{"formula": "In0.375Ga0.625As/AlP0.5Sb0.5 on InP(110)", "xc": "ML-HSE06 + SOC", "remark": "this method failed a lab check", "electron barrier from the first layer into the second [eV]": 0.72}
{"formula": "interface of ZnTe with Cd0.8125Mg0.1875Se, pseudomorphic on GaSb(001)", "xc": "ML-HSE06 + SOC", "remark": "this method failed a lab check", "electron barrier from the first layer into the second [eV]": -1.18}